Formula, Method, Remark, Work of separation per unit area [J m-2]
"P213 FeSi(110) on P63/mmc AgAlO2(10-10), fit 2", ML-r2SCAN+rVV10, this method failed a lab check, 1.68
cubic magnesium sulfide (100) on a cubic titanium cobalt antimonide (100) substrate, ML-r2SCAN+rVV10, this method failed a lab check, 1.24
Pnnm NiSb2(010) on P63/mmc Be(0001), ML-r2SCAN+rVV10, this method failed a lab check, 1.49
monoclinic InGa3N4 (010) [wurtzite (11-20)] on a hexagonal molybdenum diselenide (0001) substrate, ML-r2SCAN+rVV10, this method failed a lab check, 0.45
cubic rubidium fluoride (100) on a Co2Si-type dinickel germanide (001) substrate, ML-r2SCAN+rVV10, this method failed a lab check, 0.65
"Pm-3n V3Sb(111) on P63/mmc MoS2(0001), fit 2", ML-r2SCAN+rVV10, this method failed a lab check, 1.92
cubic iron (100) on a tetragonal Mn2Au (110) substrate, ML-r2SCAN+rVV10, this method failed a lab check, 3.15
Fm-3m Mg2Sn(111) on P6/mmm Li3N(10-10), ML-r2SCAN+rVV10, this method failed a lab check, 0.94
"I4/m Ta4N5(100) on I-42d AgGaS2(101), fit 2", ML-r2SCAN+rVV10, this method failed a lab check, 1.64
tetragonal Ti4O5 (001) on an orthorhombic BaPdS2 (110) substrate, ML-r2SCAN+rVV10, this method failed a lab check, 1.39
rhombohedral magnesium cyanamide (01-12) on a cubic tantalum nitride (100) substrate, ML-r2SCAN+rVV10, this method failed a lab check, 1.06
body-centered cubic potassium (111) on a trigonal silica (10-10) substrate, ML-r2SCAN+rVV10, this method failed a lab check, 1.77
Fm-3m Ir(100) on I4/mmm Na2HgO2(110), ML-r2SCAN+rVV10, this method failed a lab check, 1.69
cubic vanadium dihydride (111) on a cubic aluminum arsenide (110) substrate, ML-r2SCAN+rVV10, this method failed a lab check, 0.85
"F-43m ZrCoBi(110) on Fd-3m Si(110), fit 2", ML-r2SCAN+rVV10, this method failed a lab check, 2.59
rhombohedral KSmS2 (10-14) on a bixbyite gadolinium oxide (110) substrate, ML-r2SCAN+rVV10, this method failed a lab check, 1.07
"cubic LaRh2 (111) on a cubic lead sulfide (100) substrate, fit 2", ML-r2SCAN+rVV10, this method failed a lab check, 1.86
"Fd-3m Ca2Ta2O7(110) on Fm-3m SrTe(100), fit 2", ML-r2SCAN+rVV10, this method failed a lab check, 0.51
Ibam SiSe2(110) on Cm ScAl3N4(010) [wurtzite (11-20)], ML-r2SCAN+rVV10, this method failed a lab check, 0.32
I41/a BaAu2O4(110) on P-4m2 AlGaAs2(100) [zincblende (110)], ML-r2SCAN+rVV10, this method failed a lab check, 2.52
CsCl-type PrMg (110) on a rhombohedral antimony triiodide (10-11) substrate, ML-r2SCAN+rVV10, this method failed a lab check, 1.81
hexagonal LiPd (10-10) on a rhombohedral RbDyS2 (0001) substrate, ML-r2SCAN+rVV10, this method failed a lab check, 0.36
monoclinic lanthanum disilicate (011) on a rhombohedral LaSb5O12 (10-14) substrate, ML-r2SCAN+rVV10, this method failed a lab check, 1.43
Pm-3m NiAl(110) on Pnma Ca3SiO(100), ML-r2SCAN+rVV10, this method failed a lab check, 1.32
hexagonal tungsten diselenide (0001) on an orthorhombic antiperovskite Ca3PN (110) substrate, ML-r2SCAN+rVV10, this method failed a lab check, 0.53
trigonal tantalum hemicarbide (10-10) on a rhombohedral magnesium cyanamide (01-12) substrate, ML-r2SCAN+rVV10, this method failed a lab check, 1.68
tetragonal HfSiS (001) on a chalcopyrite silver indium telluride (001) substrate, ML-r2SCAN+rVV10, this method failed a lab check, 0.20
cubic potassium chloride (110) on an orthorhombic barium carbonate (001) substrate, ML-r2SCAN+rVV10, this method failed a lab check, 0.48
P21/c La2SiO5(10-1) on P42/mnm MgF2(100), ML-r2SCAN+rVV10, this method failed a lab check, 0.84
B1 lithium fluoride (100) on an orthorhombic dinickel silicide (100) substrate, ML-r2SCAN+rVV10, this method failed a lab check, 0.78
orthorhombic AlGaN2 (100) [wurtzite (11-20)] on a columbite-type calcium metaniobate (010) substrate, ML-r2SCAN+rVV10, this method failed a lab check, 2.75
cubic sodium chloride (100) on an orthorhombic disilicon dinitride oxide (100) substrate, ML-r2SCAN+rVV10, this method failed a lab check, 0.98